Machine-learning estimates for known or invented materials:

Na3FBr2 in Imm2, no. 44; ML-r²SCAN+rVV10; electron density-of-states effective mass: 0.40 m₀
SrCa2MoN4 in Pbca; ML-DFT (r2SCAN); electron density-of-states effective mass: 3.3 m₀
Cu2CaGeTeS3 in Cm, no. 8; ML-DFT (r2SCAN); electron density-of-states effective mass: 0.41 m₀
C6H16N2O6P2Pb in C2/c, no. 15; ML-r²SCAN+rVV10; electron density-of-states effective mass: 3.4 m₀
SrZnTeO in P1, no. 1; ML-r²SCAN+rVV10; electron density-of-states effective mass: 0.261 m₀
silver chromium oxide Ag3Cr7O12 in P63/mcm, no. 193; ML-r²SCAN+U; electron density-of-states effective mass: 2.67 m₀
P2Se5 in Fdd2; ML-r²SCAN+rVV10; electron density-of-states effective mass: 2.9 m₀
Cs2Y2ZrTe6 in C2/m; ML-r²SCAN+rVV10; electron density-of-states effective mass: 1.57 m₀
ZnK2Cl2F2 in Cm, no. 8; ML-r²SCAN+rVV10; electron density-of-states effective mass: 0.51 m₀
Na3CaEu2BiP2 in Amm2, no. 38; ML-r²SCAN+rVV10; electron density-of-states effective mass: 0.40 m₀
In2Ga2TeSO12 in C2; ML-r²SCAN+rVV10; electron density-of-states effective mass: 0.33 m₀
NaGeSbO5 in C2/c, no. 15; ML-DFT (r2SCAN); electron density-of-states effective mass: 0.37 m₀
VF4 in P21/c; ML-r²SCAN+U+rVV10; electron density-of-states effective mass: 20.7 m₀
sodium barium tantalum oxide NaBa2Ta5O15 in P4bm, no. 100; ML-DFT (r2SCAN); electron density-of-states effective mass: 1.34 m₀
strontium nickel cobalt fluoride SrNiCo2F8 in P2/m, no. 10; ML-r²SCAN+U; electron density-of-states effective mass: 22.6 m₀
calcium palladium zirconium oxide CaPd3Zr4O12 in Im-3, no. 204; ML-DFT (r2SCAN); electron density-of-states effective mass: 2.9 m₀